Machine-learning estimates, not calculations

At the ML-predicted HSE06 level, Hf replacing a Ga atom paired with substitutional P on the Ga sublattice in wurtzite GaN shows an energy released by the reaction Hf_Ga(+1) + P_Ga(+2) → Hf_Ga–P_Ga(+3) of -0.76 eV.
According to ML-estimated HSE06, substitutional Ag on the Al site immediately neighbouring N on the O sublattice in theta-Al2O3 (space group C2/m) has a charge-conserving binding energy for Ag_Al(0) + N_O(+1) → Ag_Al–N_O(+1) of 2.34 eV.
According to estimated HSE06, Hf on Ga's site next to interstitial Fe in β-Ga2O3 (space group C2/m) has a binding energy (positive if they attract) (Hf_Ga(+1) + Fe_i(+1) → Hf_Ga–Fe_i(+2)) of -0.47 eV.
At the ML-predicted HSE06 level, Br occupying one N site with one S atom in place of a host N atom as its nearest neighbour in cubic BN shows a binding energy (positive if they attract) (Br_N(0) + S_N(+1) + e⁻ → Br_N–S_N(0)) of 0.16 eV.
According to ML-predicted HSE06, the C-on-O substitution immediately neighbouring K substituting for Hf in baddeleyite-type HfO2 has a binding energy of the complex formed via C_O(0) + K_Hf(-3) → C_O–K_Hf(-3) of 1.17 eV.
According to ML-HSE06, a nearest-neighbor pair of tellurium replacing a germanium atom and a tin atom occupying a germanium site in germanium has a binding energy for Sn_Ge(0) + Te_Ge(+2) → Sn_Ge–Te_Ge(+2) of 0.06 eV.
According to surrogate HSE06, a Mg_Hf substitution next to Nb substituting for Si in hafnon (HfSiO4) has a binding energy of the pair in charge state -1 of 1.13 eV.
At the estimated HSE06 level, Hf on Si's site next to In on Si's site in β-Si3N4 shows a defect-pair binding energy for Hf_Si(0) + In_Si(+1) → Hf_Si–In_Si(+1) of 0.14 eV.
According to estimated HSE06, one P atom in place of a host Al atom adjacent to the O-on-N substitution in wurtzite AlN has a pair binding energy at total charge -3 of 2.27 eV.
At the ML-predicted HSE06 level, the nearest-neighbour configuration of the C_O substitutional defect and Se substituting for O in monoclinic ZrO2 shows a binding energy, neutral complex from neutral partners of 1.3 eV.
According to ML-predicted HSE06, the Ga_La-S_O complex in hexagonal La2O3 (space group P-3m1) has a fixed-charge binding energy for Ga_La(0) + S_O(+2) → Ga_La–S_O(+2) of 1.27 eV.
At the surrogate HSE06 level, the Ga_Ce-Re_Ce pair in ceria (CeO2) (space group Fm-3m) shows a pair binding energy (Ga_Ce(-1) + Re_Ce(-1) → Ga_Ce–Re_Ce(-2)) of 0.38 eV.
According to ML-predicted HSE06 hybrid DFT, interstitial vanadium neighboring a Zr-on-Sn substitution in rutile stannic oxide has a complex binding energy for Zr_Sn⁰ + vanadium_i⁺ -> (Zr_Sn–vanadium_i)⁺ (energy released on pairing) of 0.35 eV.
At the ML-HSE level, a substitutional Ti impurity at the Zn site neighboring an interstitial vanadium atom in zinc telluride (space group F-43m) shows a binding energy Eb (Ti(Zn) (q = 0) + vanadiumᵢ (q = +1) -> (Ti(Zn)-vanadiumᵢ) (q = +1), isolated defects minus complex) of 0.47 eV.
According to surrogate HSE06, Fe on Ga's site next to Sn on Ga's site in zinc-blende GaP has a complex binding energy for total charge 0 of 0.4 eV.
According to estimated HSE06, F on Ge's site next to Lu on Ge's site in zinc-blende SiGe (an ordered alloy) has a binding energy associated with F_Ge(+2) + Lu_Ge(-1) → F_Ge–Lu_Ge(+1) of 1.45 eV.
At the surrogate HSE06 level, the C_Cd-Mg_Cd complex in zinc-blende CdTe (space group F-43m) shows a binding energy (attraction positive) for C_Cd(+2) + Mg_Cd(0) → C_Cd–Mg_Cd(+2) of 0.16 eV.
According to ML-predicted HSE06, the nearest-neighbour configuration of the Cr_i defect and the Cd-on-Mg substitution in MgO (space group Fm-3m) has a charge-conserving binding energy for Cd_Mg(0) + Cr_i(+3) → Cd_Mg–Cr_i(+3) of 0.2 eV.
At the ML-estimated HSE06 level, Ba on Ga's site next to P on In's site in crystalline InGaZnO4, with Ga and Zn ordered in rows shows a binding energy of the +1 complex of 1.13 eV.
According to ML-predicted HSE06 hybrid DFT, the complex formed by an interstitial vanadium atom and barium substituting for germanium in α-quartz GeO2 has an E_bind (positive = bound) for (Ba_Ge-vanadium_i)^-1 formed from Ba_Ge^-2 + vanadium_i^+1 of 2.48 eV.
According to ML-HSE06, a nearest-neighbor pair of a Co atom at an interstitial site and an In_Ga substitution in zinc-blende GaAs (space group F-43m) has a binding energy (positive if they attract) (In_Ga(0) + Co_i(+1) → In_Ga–Co_i(+1)) of 0 eV.
According to ML-predicted HSE06, a nearest-neighbor pair of Hf on the Be site and Ca substituting for Be in wurtzite BeO has a binding energy with the Fermi level at the valence band's top of -0.3 eV.
At the surrogate HSE06 level, C on Si's site next to interstitial Cr in α-quartz SiO2 shows a fixed-charge binding energy for C_Si(0) + Cr_i(+1) → C_Si–Cr_i(+1) of 1.08 eV.
According to ML-HSE06, Ca replacing an In atom paired with Re replacing an In atom in bixbyite In2O3 has a binding energy for all-neutral constituents of 2.64 eV.